| formula | space group | system | functional | remark | transition level above valence band (+1/0) [eV] |
|---|---|---|---|---|---|
| Ca2Ge | Pnma, No. 62 | vanadium replacing Ge | ML-DD-RSH-CAM | further charges may be stable | 0.04 |
| HfSe3 | P2_1/m, No. 11 | F_{Se} defect | ML-DD-RSH-CAM | further charges may be stable | 1.03 |
| FeSi4As4 | P1 | Sn on As's site | ML-hybrid DFT (HSE06) | further charges may be stable | 0.29 |
| PdSnS3 | C2/m | Pd on Sn's site | ML-hybrid DFT (HSE06) | further charges may be stable | 0.27 |
| Hg2P2O7·2H2O | P-1, No. 2 | F_{O} defect | ML-r²SCAN with HSE06 band edges | further charges may be stable | 3.04 |
| CaMoO4 | Cmcm | interstitial O | ML-r²SCAN with HSE06 band edges | further charges may be stable | 1.49 |
| tetragonal double perovskite Sr2GaSbO6 | - | F_{O} defect | ML-r²SCAN with HSE06 band edges | further charges may be stable | 3.19 |
| ZnSnP2 | I-42d, No. 122 | P_{i} defect | ML-hybrid DFT (HSE06) | further charges may be stable | 0.78 |
| BiCuS2 | Pnma | Cr on Cu's site | ML-r²SCAN+rVV10 with HSE06 band edges | further charges may be stable | 0.96 |
| NaSi | C2/c, No. 15 | Sb_{Si} defect | ML-r²SCAN with HSE06 band edges | further charges may be stable | 0.99 |
| CaGa2B2O7 | Cmcm | O vacancy | ML-hybrid DFT (HSE06) | further charges may be stable | 2.78 |
| ordered Mg0.5Cd0.5S | I-42d, No. 122 | Ho_{Cd} defect | ML-r²SCAN with HSE06 band edges | further charges may be stable; 4f levels left out | 3.18 |
| LiAsF6 | R-3 | S on F's site | ML-r²SCAN with HSE06 band edges | further charges may be stable | 3.83 |
| TeSe2 | R-3m, No. 166 | H_{i} defect | ML-r²SCAN+rVV10 with HSE06 band edges | further charges may be stable | 0.36 |
| Li4CaP2 | R-3m, No. 166 | Ca_{Li} defect | ML-hybrid DFT (HSE06) | further charges may be stable | 1.61 |
| CdGaON | Pca2_1, No. 29 | C_{O} defect | ML-hybrid DFT (HSE06) | further charges may be stable | 1.01 |
| Ra3SrO4 | Cmmm, No. 65 | Ra_{i} defect | ML-DD-RSH-CAM | further charges may be stable | 4.27 |
| NaAsO3NH3 | P6_3, No. 173 | N_{i} defect | ML-r²SCAN with HSE06 band edges | further charges may be stable | 2.25 |
| Bi2Ru2O7 | C2/m | F on O's site | ML-r²SCAN with HSE06 band edges | further charges may be stable | 1.19 |
| NaCaCeZnTe4 | P-1, No. 2 | vanadium replacing Zn | ML-hybrid DFT (HSE06) | further charges may be stable | 0.65 |
| NaHSeO4 | P2_1/c, No. 14 | Ni_{H} defect | ML-r²SCAN with HSE06 band edges | further charges may be stable | 2.58 |
| Sr3SiO5 | P2_1, No. 4 | Va_{O} defect | ML-hybrid DFT (HSE06) | further charges may be stable | 4.32 |
| La2O2Se | P-3m1, No. 164 | Mg_{La} defect | ML-r²SCAN with HSE06 band edges | further charges may be stable | 0.34 |
| InGaO3 | P6_3/mmc, No. 194 | Si_{Ga} defect | ML-hybrid DFT (HSE06) | further charges may be stable | 3.28 |
| Ca4Bi2O | I4/mmm | La on Ca's site | ML-r²SCAN+rVV10 with HSE06 band edges | further charges may be stable | 1.39 |
| CaY2ZrP2O11 | P-1, No. 2 | P_{i} defect | ML-DD-RSH-CAM | further charges may be stable | 6.11 |
| Rb2Se | Fm-3m, No. 225 | Rb_{i} defect | ML-hybrid DFT (HSE06) | further charges may be stable | 2.70 |
| LiK2BO3 | Pmmn, No. 59 | K_{i} defect | ML-hybrid DFT (HSE06) | further charges may be stable | 5.15 |
| SrGd2O4 | Pnma, No. 62 | Va_{O} defect | ML-DD-RSH-CAM | further charges may be stable | 5.04 |
| BaTi2O5 | Pnma | F on O's site | ML-DD-RSH-CAM | further charges may be stable | 4.61 |
| ordered InAs0.25P0.75 | P-43m, No. 215 | S_{P} defect | ML-r²SCAN+rVV10 with HSE06 band edges | further charges may be stable | 1.13 |